Crystal & Space group & Case & Functional & Remark & Result \\
\hline
Ir$_{3}$Cu$_{3}$Th$_{2}$ & No. 6 & - & ML-r2SCAN meta-GGA & - & longitudinal speed of sound 3.91 km s⁻¹ \\
interface between Pt(111) and FeB-type TiSi(001) & - & - & ML-r2SCAN+rVV10 & - & interfacial distance 1.59 Å \\
GaSi$_{3}$ & No. 166 & - & ML-r2SCAN meta-GGA & - & net spin moment 0.000 μ_B/atom \\
Bi2FeInO6 & R3 & - & ML-r2SCAN+U shifted to the HSE06 gap & - & refractive index along the c axis at 589 nm 2.37 \\
Ce$_{2}$Ni$_{3}$Lu$_{4}$PI & No. 187 & - & ML-r2SCAN meta-GGA & - & V/N 22.4 Å3/atom \\
La2NiIr & P21/m & - & ML-r2SCAN meta-GGA & - & 650 nm reflectance 58.6 % \\
FeGe$_{3}$ & No. 44 & - & ML-r2SCAN meta-GGA & - & maximum Drude plasma frequency 3.41 eV \\
Mg$_{6}$Ca$_{6}$Sr & No. 71 & - & ML-r2SCAN meta-GGA & - & binding energy per atom relative to free atoms (SOC included) 1.99 eV per atom \\
Sc5AlSi2 & I4/mcm & - & ML-r2SCAN meta-GGA & - & bare Drude plasma energy 1.86 eV \\
PdIr$_{2}$Ca$_{8}$ & No. 8 & - & ML-r2SCAN meta-GGA & - & ρλ along the worst axis 38.7 ×10⁻¹⁶ Ω m² \\
VSr$_{2}$N$_{3}$ & No. 64 & - & ML-r2SCAN meta-GGA & - & α$_{e}$ 1.66 \\
PtS2O5 & C2/c & - & ML-r2SCAN+rVV10 shifted to the HSE06 gap & - & α$_{dir}$(589 nm) 0.0 per μm \\
Li3Sr3Nd5O12 & Pm & - & ML-r2SCAN shifted to the HSE06 gap & 4f levels left out & estimated blueshift of the absorption onset from the bandgap 0.619 eV \\
Np$_{2}$CsO$_{7}$ & No. 10 & - & ML-r2SCAN meta-GGA & - & Fröhlich electron-phonon coupling parameter for holes 8.9 \\
Zn$_{5}$Co$_{2}$Y & No. 71 & - & ML-r2SCAN meta-GGA & - & 33 component of the elastic stiffness tensor in Voigt notation 133 GPa \\
CoFeH$_{10}$N$_{4}$F$_{4}$ & No. 14 & - & ML-r2SCAN+SOC & - & valence-band spin splitting Δ$_{v}$ 0.00 meV \\
Ir$_{5}$Mo & No. 38 & - & ML-r2SCAN meta-GGA & - & shear wave velocity 3.08 km s⁻¹ \\
C4H4BrLiO5 & P21/c & - & ML-r2SCAN+SOC & - & SOC-corrected r2SCAN band gap 3.08 eV \\
SiC$_{2.333}$ glass (ρ = 2.412 g/cm³) & - & - & ML-r2SCAN+rVV10 & a learned potential made the glass; the potential biases the coordination & ⟨CN⟩ 3.4 \\
trirutile VTa$_{2}$O$_{6}$ & - & (110) facet & ML-r2SCAN+U & - & filled surface-state level above E$_{v}$ 0.56 eV \\
Ru$_{3}$Pr$_{2}$Ge$_{5}$ & No. 72 & - & ML-r2SCAN meta-GGA & - & ε$_{2}$ at 2 eV excluding the intraband (Drude) term 16.6 \\
AlLiLaSi & No. 38 & - & ML-r2SCAN meta-GGA & - & bare Drude plasma energy 2.97 eV \\
Al$_{8}$Ag$_{3}$ & No. 221 & - & ML-r2SCAN meta-GGA & - & σ$_{abs}$/V for a small spherical nanoparticle in water at λ = 400–700 nm 6.64 μm²/μm³ \\
SnAl$_{2}$MgS$_{6}$ & No. 33 & - & ML-r2SCAN meta-GGA & - & net spin moment 0.000 μ_B/atom \\
Ca3PtAl8 & R-3m & - & ML-r2SCAN meta-GGA & - & root mean square (RMS) electron velocity on the Fermi surface 6.14 ×10⁵ m/s \\
Fe$_{2}$Ba$_{3}$O$_{6}$ & No. 139 & - & ML-r2SCAN+U & - & Poisson's ratio (μ) 0.297 \\
Cl16H12N2 & P21/c & - & ML-HSE06 hybrid DFT & - & estimated band gap including spin-orbit coupling 2.32 eV \\
Na$_{2}$VO$_{6}$P & No. 33 & - & ML-r2SCAN shifted to the HSE06 gap & - & Δn at 589 nm 0.070 \\
ZrTiC & C2/m & - & ML-r2SCAN meta-GGA & - & Poisson's ratio (μ) 0.295 \\
W$_{2}$ZnO$_{7}$ & No. 4 & - & ML-r2SCAN meta-GGA & - & sub-bandgap reflectance 0.122 \\
SnCa$_{2}$Se$_{3}$F$_{2}$ & No. 62 & - & ML-r2SCAN+rVV10 shifted to the HSE06 gap & - & refractive index along the c axis at 589 nm 2.51 \\
Cu$_{3}$O$_{2}$Br$_{2}$ & No. 14 & - & ML-r2SCAN shifted to the HSE06 gap & - & long-wavelength birefringence 0.175 \\